Calculated results with some random noise added

Formula, System, Theory, Remark, E_C − ε(-1/-2) [eV]
monoclinic HfO2, silicon replacing a hafnium atom beside a lutetium atom occupying a hafnium site, approximate HSE06, some electrons of Lu_Hf–Si_Hf(-2) may be the host's own, 0.78